Compound & Theory & Remark & Estimated Tauc band gap [eV] \\
\hline
Ti₀.₆₃Zr₀.₃₇O₂ glass & ML-r2SCAN with HSE06's shift & a learned potential made the glass; this method failed a lab check & 4.14 \\
Hf₀.₆Pb₀.₃₁Si₀.₀₉O₁.₃₈N₀.₂₁ glass & ML-r2SCAN with HSE06's shift & a learned potential made the glass; this method failed a lab check & 3.40 \\
Se₆₇As₂₀Sb₇In₆ glass & ML-r2SCAN with HSE06's shift & a learned potential made the glass; this method failed a lab check & 1.43 \\
amorphous Bi50Co50 oxide & ML-r2SCAN with HSE06's shift & a learned potential made the glass; this method failed a lab check & 3.32 \\
Sb₃₉Se₂₅Ge₂₀Te₁₆ glass & ML-r2SCAN with HSE06's shift & a learned potential made the glass; this method failed a lab check & 0.48 \\
Se₅₈P₁₅Te₁₄As₁₃ glass & ML-r2SCAN with HSE06's shift & a learned potential made the glass; this method failed a lab check & 1.26 \\
Al₂O₃-SiO₂-Y₂O₃ glass (33.6 mol% Al₂O₃ and 15.7 mol% Y₂O₃, balance SiO₂) & ML-r2SCAN with HSE06's shift & a learned potential made the glass; this method failed a lab check & 6.29 \\
Hf₀.₅₁Al₀.₂₉Si₀.₂O₀.₂₁N₁.₁ glass & ML-r2SCAN with HSE06's shift & a learned potential made the glass; this method failed a lab check & 3.33 \\
amorphous Al33Si31Co19Nb17 oxide & ML-r2SCAN with HSE06's shift & a learned potential made the glass; this method failed a lab check & 4.48 \\
Ta₂O₅-TiO₂-Nb₂O₅-ZrO₂ glass (27.5 mol% Ta₂O₅, 13.4 mol% Nb₂O₅ and 9.9 mol% ZrO₂, balance TiO₂) & ML-r2SCAN with HSE06's shift & a learned potential made the glass; this method failed a lab check & 4.23 \\
amorphous Hf78Lu22 oxide & ML-r2SCAN with HSE06's shift & a learned potential made the glass; this method failed a lab check & 5.48 \\
Se₄₅In₂₈As₂₇ glass & ML-r2SCAN with HSE06's shift & a learned potential made the glass; this method failed a lab check & 1.09 \\
Te₃₃Si₂₆Sb₂₄As₁₇ glass & ML-r2SCAN with HSE06's shift & a learned potential made the glass; this method failed a lab check & 0.66 \\
amorphous Ge42Se30Te28 & ML-r2SCAN with HSE06's shift & a learned potential made the glass; this method failed a lab check & 0.68 \\
amorphous Ta59Si41 oxide & ML-r2SCAN with HSE06's shift & a learned potential made the glass; this method failed a lab check & 4.99 \\
Ag₀.₁S₀.₉ glass & ML-r2SCAN with HSE06's shift & a learned potential made the glass; this method failed a lab check & 1.59 \\
Se₄₂B₂₅Si₂₃Te₁₀ glass & ML-r2SCAN with HSE06's shift & a learned potential made the glass; this method failed a lab check & 1.97 \\
amorphous Si66Ca17Ti17 oxide & ML-r2SCAN with HSE06's shift & a learned potential made the glass; this method failed a lab check & 4.70 \\
Al₂O₃-P₂O₅-BaO glass (18.2 mol% BaO and 10 mol% P₂O₅, balance Al₂O₃) & ML-r2SCAN with HSE06's shift & a learned potential made the glass; this method failed a lab check & 6.02 \\
amorphous Si61Ba29B10 oxynitride with 25% N & ML-r2SCAN with HSE06's shift & a learned potential made the glass; this method failed a lab check & 5.10 \\
La₀.₅₃Si₀.₃₄Zr₀.₁₃O₁.₂₂N₀.₃₄ glass & ML-r2SCAN with HSE06's shift & a learned potential made the glass; this method failed a lab check & 4.03 \\
amorphous Zr7Sn10Te63Se20 & ML-r2SCAN with HSE06's shift & a learned potential made the glass; this method failed a lab check & 0.54 \\
ZnO-GeO₂-Sc₂O₃-In₂O₃ glass (30.9 mol% GeO₂, 12 mol% Sc₂O₃ and 2.3 mol% In₂O₃, balance ZnO) & ML-r2SCAN with HSE06's shift & a learned potential made the glass; this method failed a lab check & 3.61 \\
amorphous N51La49 oxide & ML-r2SCAN with HSE06's shift & a learned potential made the glass; this method failed a lab check & 4.31 \\